Surrogate-model predictions

When Pnnm PtGe2(010) on P63/mmc Ta2AlC(0001) is calculated with surrogate r2SCAN+rVV10, the work of separation is 3.62 J/m². We ran surrogate r2SCAN+rVV10 on Mo3Te4(10-11) [R-3] on a CaTe(100) [Fm-3m] substrate (remark: this method failed a lab check: work of separation) and found that its work of separation is 0.4 J/m². When Pt2B(10-10) [P63/mmc] on a LaB6(111) [Pm-3m] substrate is calculated with surrogate r2SCAN+rVV10, the work of separation is 2.53 J/m². We ran surrogate r2SCAN+rVV10 on the WO2(100) (tugarinovite structure)/CuZn(110) interface (remark: this method has passed no lab check, and failed one on pairs that react) and found that its work of separation is 1.39 J/m². We ran surrogate r2SCAN+rVV10 on RuAl(100) [Pm-3m] on an YCu5(0001) [P6/mmm] substrate and found that its work of separation is 4.39 J/m². When the B-terminated W2B(001) (CuAl2 structure)/Re(0001) interface is calculated with surrogate r2SCAN+rVV10 (remark: this method has passed no lab check, and failed one on pairs that react), the work of separation is 5.37 J/m². When Ti(10-10) [P63/mmc] on a GaSb(110) [F-43m] substrate is calculated with surrogate r2SCAN+rVV10 (remark: this method failed a lab check: work of separation), the work of separation is 2.83 J/m². When PtSn(10-10) [P63/mmc] on a MgGeP2(110) [I-42d] substrate is calculated with surrogate r2SCAN+rVV10 (remark: this method failed a lab check: work of separation), the work of separation is 1.63 J/m².